ML-r²SCAN predicts that the lithium silver germanide Li₅Ag₄Ge [P4/mmm, #123] has an elastic modulus c13 of 43 GPa. ML-r²SCAN gives the Ba-Pd-Ag compound Ba₂PdAg₂ [C2/m, #12] a daylight transmittance of a 10 nm film of 41.3 %. ML-r²SCAN gives the tantalum aluminum germanide Ta₆AlGe [Pm3̄, #200] an imaginary dielectric function ε_2 (interband only) at 3 eV of 19.1. ML-r²SCAN predicts that the Y-Co compound Y₃Co [Pnma, #62] has a largest sphere-integrated spin magnetic moment of 0.92 Bohr magnetons. ML-r2SCAN + spin-orbit coupling gives CdAl₄P₄Se [R3m, #160] a magnitude of the conduction-band spin splitting of 0.1 meV. ML-r2SCAN+rVV10 predicts that MgO(100)/LaTaO₄(100) has a dipole-induced potential shift at the interface of -0.09 eV. ML-PBEsol+U gives the zinc nickel oxide Zn₂NiO₃ [Immm, #71] a sum of infrared (IR) band intensities of 3503 km/mol. ML-r²SCAN gives ScZn45Fe5 [Fd-3m] an average phonon wavenumber of 143 cm-1. ML-r²SCAN predicts that the neodymium iron germanide NdFeGe₃ [P6̄2m, #189] has an imaginary dielectric function ε_2 (interband only) at 1.25 eV of 29.6. ML-r²SCAN predicts that the yttrium nickel germanide Y₂NiGe₂ [Pmma, #51] has a spontaneous magnetization of 0.041 T. ML-r²SCAN predicts that Cs3(B12H12)Cl [R-3m] has a non-SOC r2SCAN band gap of 5.68 eV. ML-r²SCAN predicts that the lanthanum copper silver germanide La₂Cu₃AgGe₄ [R3̄m, #166] has a largest intraband plasma frequency of 4.66 eV. ML-r²SCAN predicts that Te5Ni7 [Cmmm] has a maximum local magnetic moment of 0.309 Bohr magnetons. ML-r2SCAN + spin-orbit coupling gives LaAg2O4 [C2/c] a spin-splitting parameter α of the valence band of 0.0000 eV Å. ML-r²SCAN predicts that the Sr-Au-Bi compound SrAu₉Bi₂ [R3̄m, #166] has a lowest bare plasma energy over all polarisations of 3.34 eV. ML-r²SCAN predicts that the barium promethium bismuth fluoride Ba₃Pm₂Bi₄F₃₂ [Cmcm, #63] (remark: 4f levels left out) has an estimated volume deformation potential of the minimum direct band gap of -0.54 eV. ML-HSE predicts that an O atom occupying a Sb lattice site in gallium aluminum antimonide Ga₂AlSb₃ [I4̄m2, #119] (remark: further charges may be stable) has an E_CBM - E(0/−) of 0.69 eV. ML-r2SCAN+rVV10 and r2SCAN predicts that the cesium zinc nitride CsZnN [P6̄m2, #187] has a polaronic electron mass of 0.249 m_e. ML-r²SCAN gives the magnesium titanium lead oxide Mg₆Ti₅PbO₁₈ [P1, #1] a mass-specific isochoric heat capacity at 298 K of 0.625 J/g·K. ML-r2SCAN+rVV10 gives the Pd-Rh-Ag-Bi compound Pd₂Rh₃AgBi₄ [P4̄m2, #115] an imaginary dielectric function ε_2 (interband only) at 1 eV of 34.0. ML-r2SCAN+rVV10 predicts that the potassium hafnium hydride KHfH₃ [Cmmm, #65] has a density of 5.35 g cm⁻³. ML-r²SCAN predicts that Se₃Cu₄Si₂ [P6̄2m, #189] has an E of 70 GPa. ML-r2SCAN+rVV10 gives the rubidium sodium aluminum phosphide Rb₂NaAlP₂ [Ibam, #72] a conduction-band density-of-states effective mass of 0.39 m_e. ML-r2SCAN+U predicts that Ni2TiO4 [Fd-3m] has a frequency of the highest longitudinal optical (LO) mode at the Γ point of 783 cm-1. ML-r2SCAN+U gives CuCa8Mn7O24 [I41/amd] a density of 4.60 g cm⁻³. ML-r²SCAN predicts that PuMg2Pd7Au3 [P-1] has a lateral contraction ratio ν of 0.355. ML-r2SCAN shifted to the HSE06 gap gives Ca₂TeO₅ [C2, #5] an estimated optical absorption onset relative to E_g of 0.511 eV. ML-r²SCAN gives LiNbO3 [P4mm] an optical refractive index of 2.06. ML-r²SCAN gives Sm₃Hf₂ZrN₃O₆ [P1̄, #2] (remark: 4f levels left out) an estimated energy gap including spin-orbit interaction of 2.32 eV. ML-r2SCAN + spin-orbit coupling predicts that Sm₂O₂(O₂) [C2/m, #12] has a magnitude of the conduction-band spin splitting of 0.0 meV. ML-HSE gives the potassium manganese chromium selenide KMn₃CrSe₅ [Ama2, #40] a net magnetic moment μ of 0.000 μB/atom. ML-r²SCAN predicts that BaNi2In [Pnma] has a λ at the reflectance dip of 465 nm.